{"compound": "Ga0.1875Al0.8125N/Ga0.8125In0.1875N interface on a (10−10) AlN substrate", "method": "ML-HSE06 + spin-orbit coupling", "remark": "this method failed a lab check", "conduction band offset of the second layer with respect to the first layer [eV]": -1.5}
{"compound": "Hg0.5625Cd0.4375S0.125Se0.875/ZnTe on GaSb(110)", "method": "ML-HSE06 + spin-orbit coupling", "remark": "this method failed a lab check", "conduction band offset of the second layer with respect to the first layer [eV]": 1.7}
{"compound": "Ge/Ge0.34375Si0.65625 interface on a (001) Si0.6875Ge0.3125 substrate", "method": "ML-HSE06 + spin-orbit coupling", "remark": "this method failed a lab check", "conduction band offset of the second layer with respect to the first layer [eV]": -0.3}
{"compound": "GaAs0.5625Sb0.4375/In0.5625Al0.4375As on InP(001)", "method": "ML-HSE06 + spin-orbit coupling", "remark": "this method failed a lab check", "conduction band offset of the second layer with respect to the first layer [eV]": 0.0}
{"compound": "Ga0.75In0.25N/Al0.8125In0.1875N interface on a (0001) GaN substrate", "method": "ML-HSE06 + spin-orbit coupling", "remark": "this method failed a lab check", "conduction band offset of the second layer with respect to the first layer [eV]": 1.0}
{"compound": "Sn0.03125Si0.96875/Ge0.375Si0.625 interface on a (001) Si0.375Ga0.625 substrate", "method": "ML-HSE06 + spin-orbit coupling", "remark": "this method failed a lab check", "conduction band offset of the second layer with respect to the first layer [eV]": 0.3}
{"compound": "InAs0.875Sb0.125/GaAs0.4375Sb0.5625 on GaSb(001)", "method": "ML-HSE06 + spin-orbit coupling", "remark": "this method failed a lab check", "conduction band offset of the second layer with respect to the first layer [eV]": 0.5}
{"compound": "Si/Si interface on a (001) Si substrate", "method": "ML-HSE06 + spin-orbit coupling", "remark": "this method failed a lab check", "conduction band offset of the second layer with respect to the first layer [eV]": 0.0}
{"compound": "AlAs0.8125P0.1875/In0.0625Al0.625Ga0.3125As on InP(001)", "method": "ML-HSE06 + spin-orbit coupling", "remark": "this method failed a lab check", "conduction band offset of the second layer with respect to the first layer [eV]": 0.2}
{"compound": "Al0.5625In0.4375As/In0.6875Al0.125Ga0.1875As interface on a (001) InP substrate", "method": "ML-HSE06 + spin-orbit coupling", "remark": "this method failed a lab check", "conduction band offset of the second layer with respect to the first layer [eV]": -0.6}
{"compound": "InSb0.125As0.875/AlAs interface on a (001) In0.875Al0.125As substrate", "method": "ML-HSE06 + spin-orbit coupling", "remark": "this method failed a lab check", "conduction band offset of the second layer with respect to the first layer [eV]": 0.8}
{"compound": "Mg0.9375Hg0.0625Se/Zn0.375Hg0.625Se interface on a (001) InP substrate", "method": "ML-HSE06 + spin-orbit coupling", "remark": "this method failed a lab check", "conduction band offset of the second layer with respect to the first layer [eV]": -1.5}